Estimates for ideal, clean interfaces

crystal & functional & remark & W_sep [J/m^2] \\
\hline
P63/mmc RhTe(10-11) on R-3m KDyS2(0001) & estimated r²SCAN+rVV10 & this method failed a lab check: work of separation & 0.41 \\
orthorhombic LaRh (010)/TiSi₂ (010) [Cmcm] & estimated r²SCAN+rVV10 & - & 2.39 \\